Estimated by a model fitted to DFT

{"compound": "P4/nmm LaCuOS(101) on R-3m RbLuSe2(10-14)", "method": "estimated r²SCAN+rVV10", "work of separation (WoS) [J/m^2]": 1.08}
{"compound": "V₈N(110)/titanium(101̄0) stack", "method": "estimated r²SCAN+rVV10", "work of separation (WoS) [J/m^2]": 4.63}
{"compound": "Nb₂B₃(010)/tetrapalladium sulfide (001) stack", "method": "estimated r²SCAN+rVV10", "work of separation (WoS) [J/m^2]": 4.74}
{"compound": "P21/m TaSe3(001) on R-3m KHoS2(0001)", "method": "estimated r²SCAN+rVV10", "remark": "this method failed a lab check: work of separation", "work of separation (WoS) [J/m^2]": 0.34}
{"compound": "nickel antimonide (0001)/zirconium molybdate (201̄) stack", "method": "estimated r²SCAN+rVV10", "remark": "this method failed a lab check: work of separation", "work of separation (WoS) [J/m^2]": 1.82}
{"compound": "SrPd₂(100)/strontium fluoride (110) stack", "method": "estimated r²SCAN+rVV10", "remark": "this method failed a lab check: work of separation", "work of separation (WoS) [J/m^2]": 0.78}
{"compound": "lithium zinc nitride (110)/cubic copper(I) iodide (110) stack", "method": "estimated r²SCAN+rVV10", "work of separation (WoS) [J/m^2]": 0.89}
{"compound": "titanium dioxide (101) (I4₁/amd)/hafnium silicate (101) stack", "method": "estimated r²SCAN+rVV10", "work of separation (WoS) [J/m^2]": 1.47}
{"compound": "gallium(010)/vanadium monoboride (101) stack", "method": "estimated r²SCAN+rVV10", "remark": "this method has passed no lab check, and failed one on pairs that react", "interfacial cleavage energy [J/m^2]": 2.89}
{"compound": "Pt(001) on NaF(110) (rock salt structure)", "method": "estimated r²SCAN+rVV10", "remark": "this method failed a lab check: a work of adhesion's change between two substrates", "interfacial cleavage energy [J/m^2]": 0.66}
{"compound": "aluminum(111)/aluminum fluoride (011̄2) stack", "method": "estimated r²SCAN+rVV10", "remark": "this method failed a lab check: work of separation", "work of separation (WoS) [J/m^2]": 0.34}
{"compound": "Fm-3m Co(100) on P4/mmm PdHg(110)", "method": "estimated r²SCAN+rVV10", "work of separation (WoS) [J/m^2]": 2.77}
{"compound": "platinum(110)/tantalum digermanide (101̄0) stack", "method": "estimated r²SCAN+rVV10", "work of separation (WoS) [J/m^2]": 4.52}
{"compound": "F-43m GaSb(110) on I-42d AgAlTe2(101)", "method": "estimated r²SCAN+rVV10", "work of separation (WoS) [J/m^2]": 0.57}
{"compound": "lithium antimonide (110)/aluminum phosphide (110) stack", "method": "estimated r²SCAN+rVV10", "work of separation (WoS) [J/m^2]": 0.92}
{"compound": "scandium digermanide (010)/indium phosphide (110) stack", "method": "estimated r²SCAN+rVV10", "remark": "this method failed a lab check: work of separation", "work of separation (WoS) [J/m^2]": 1.35}
{"compound": "gold(001)/magnesium oxide (110) stack", "method": "estimated r²SCAN+rVV10", "remark": "this method failed a lab check: a work of adhesion's change between two substrates", "interfacial cleavage energy [J/m^2]": 1.38}
{"compound": "F-43m LuNiSb(100) on Pnma YCuS2(100)", "method": "estimated r²SCAN+rVV10", "work of separation (WoS) [J/m^2]": 1.23}
{"compound": "ditungsten carbide (010)/indium borate (101̄1) stack", "method": "estimated r²SCAN+rVV10", "remark": "this method failed a lab check: work of separation", "work of separation (WoS) [J/m^2]": 2.48}
{"compound": "nickel(II) sulfide (112̄0)/yttrium platinum antimonide (110) stack", "method": "estimated r²SCAN+rVV10", "remark": "this method failed a lab check: work of separation", "work of separation (WoS) [J/m^2]": 1.54}
{"compound": "Cu₃Al(021)/thallium bismuth sulfide (0001) stack", "method": "estimated r²SCAN+rVV10", "remark": "this method failed a lab check: work of separation", "work of separation (WoS) [J/m^2]": 0.56}
{"compound": "ditungsten carbide (101)/osmium diphosphide (010) stack", "method": "estimated r²SCAN+rVV10", "remark": "this method failed a lab check: work of separation", "work of separation (WoS) [J/m^2]": 3.36}
{"compound": "Fm-3m ScSb(100) on C2/m Ga2O3(100)", "method": "estimated r²SCAN+rVV10", "remark": "this method failed a lab check: work of separation", "work of separation (WoS) [J/m^2]": 0.56}
{"compound": "AuSn₄(001)/titanium aluminide (101) stack", "method": "estimated r²SCAN+rVV10", "work of separation (WoS) [J/m^2]": 2.05}
{"compound": "Fm-3m Au(111) on Pm-3m Ni3Ge(100)", "method": "estimated r²SCAN+rVV10", "work of separation (WoS) [J/m^2]": 3.7}
{"compound": "molybdenum(100)/dysprosium dihydride (111) stack", "method": "estimated r²SCAN+rVV10", "work of separation (WoS) [J/m^2]": 2.79}
{"compound": "Pt₃Ge(112)/cadmium telluride (110) stack", "method": "estimated r²SCAN+rVV10", "remark": "this method failed a lab check: work of separation", "work of separation (WoS) [J/m^2]": 1.27}
{"compound": "Fm-3m Au(110) on Fd-3m Mg2GeO4(110)", "method": "estimated r²SCAN+rVV10", "remark": "this method failed a lab check: work of separation", "work of separation (WoS) [J/m^2]": 1.37}
{"compound": "P4/mmm MnPt(001) on Fd-3m LiGa(100)", "method": "estimated r²SCAN+rVV10", "work of separation (WoS) [J/m^2]": 2.85}
{"compound": "ruthenium(101̄0)/titanium dioxide (110) (P4₂/mnm) stack", "method": "estimated r²SCAN+rVV10", "remark": "this method failed a lab check: work of separation", "work of separation (WoS) [J/m^2]": 1.44}
{"compound": "rhodium(111)/N-terminated Ti₃AlN(001) stack", "method": "estimated r²SCAN+rVV10", "remark": "this method has passed no lab check, and failed one on pairs that react", "interfacial cleavage energy [J/m^2]": 4.5}
{"compound": "copper(100)/cubic carbon(110) stack", "method": "estimated r²SCAN+rVV10", "remark": "this method failed a lab check: work of separation", "work of separation (WoS) [J/m^2]": 3.35}